{"compound": "Cmc21 Ge2ON2(110)/P-3m1 La2O3(0001), lattice match 3", "method": "ML-r²SCAN+rVV10 with HSE06 band edges", "barrier height for holes going from the film to the substrate [eV]": -0.11}